Sr4Cd3Ba (space group I4/mmm) was studied in ML-GGA-PBEsol, where its electron-phonon resistivity at 300 K equals 42.9 micro-ohm cm.
Within ML-r2SCAN meta-GGA, tetragonal SrHfZrTlSb (space group No. 129) is found to have an electron-phonon resistivity at 300 K of 39.7 micro-ohm cm.
Within ML-GGA-PBEsol, hexagonal Pt3In2Al (space group No. 189) is found to have an electron-phonon resistivity at 300 K of 8.7 micro-ohm cm.
orthorhombic TbFe6Ga6 (space group No. 71) was studied in ML-GGA-PBEsol, where its electron-phonon resistivity at 300 K equals 48 micro-ohm cm.
orthorhombic MnFeB (space group No. 63) was studied in ML-r2SCAN meta-GGA, where its electron-phonon resistivity at 300 K equals 22.8 micro-ohm cm.
rhombohedral SrMg2Zn9 (space group No. 166) was studied in ML-r2SCAN meta-GGA, where its electron-phonon resistivity at 300 K equals 17.4 micro-ohm cm.
Within ML-r2SCAN meta-GGA, monoclinic Pm2Mn5Fe2Ni5 (space group No. 3) is found to have an electron-phonon resistivity at 300 K of 68 micro-ohm cm.
monoclinic Ti24In6GaCo (space group No. 12) was studied in ML-PBEsol + SOC, where its electron-phonon resistivity at 300 K equals 208 micro-ohm cm.
Within ML-r2SCAN meta-GGA, triclinic Mn2TaSe4 (space group No. 2) is found to have an electron-phonon resistivity at 300 K of 168 micro-ohm cm.
tetragonal Sc5IrPd4 (space group No. 123) was studied in ML-r2SCAN meta-GGA, where its electron-phonon resistivity at 300 K equals 12.9 micro-ohm cm.
Within ML-PBEsol + SOC, cubic Nb8Al5Ru (space group No. 224) is found to have an electron-phonon resistivity at 300 K of 109 micro-ohm cm.
Within ML-r2SCAN meta-GGA, orthorhombic Sr8P2Pd3Pt3 (space group No. 25) is found to have an electron-phonon resistivity at 300 K of 48 micro-ohm cm.
tetragonal TiOsSi3 (space group No. 107) was studied in ML-PBEsol + SOC, where its electron-phonon resistivity at 300 K equals 45.8 micro-ohm cm.
Within ML-r2SCAN meta-GGA, trigonal LaThN (space group No. 164) is found to have an electron-phonon resistivity at 300 K of 60 micro-ohm cm.
Within ML-PBEsol + SOC, hexagonal BaSn5 (space group No. 191) is found to have an electron-phonon resistivity at 300 K of 29.8 micro-ohm cm.
Within ML-r2SCAN meta-GGA, rhombohedral UTi8Sb3Te (space group No. 160) is found to have an electron-phonon resistivity at 300 K of 112 micro-ohm cm.
cubic Au3Tl2Po2 (space group No. 199) was studied in ML-r2SCAN meta-GGA, where its electron-phonon resistivity at 300 K equals 61 micro-ohm cm.
Within ML-GGA-PBEsol, YbTi4Sb2C7 (space group C2/m) is found to have an electron-phonon resistivity at 300 K of 42.2 micro-ohm cm.
Within ML-PBEsol + SOC, tetragonal Li2AgSn2 (space group No. 141) is found to have an electron-phonon resistivity at 300 K of 16.4 micro-ohm cm.
SrSc4Ni5 (space group P4/mmm) was studied in ML-GGA-PBEsol, where its electron-phonon resistivity at 300 K equals 14.2 micro-ohm cm.
Within ML-r2SCAN meta-GGA, Zr3Ti5Al2Ge8 (space group Cmcm) is found to have an electron-phonon resistivity at 300 K of 60 micro-ohm cm.
Within ML-r2SCAN meta-GGA, tetragonal LaCuAl3 (space group No. 107) is found to have an electron-phonon resistivity at 300 K of 14.0 micro-ohm cm.
tetragonal CaB2 (space group No. 141) was studied in ML-r2SCAN meta-GGA, where its electron-phonon resistivity at 300 K equals 25.0 micro-ohm cm.
tetragonal CuIn2AsS2 (space group No. 107) was studied in ML-PBEsol + SOC, where its electron-phonon resistivity at 300 K equals 51 micro-ohm cm.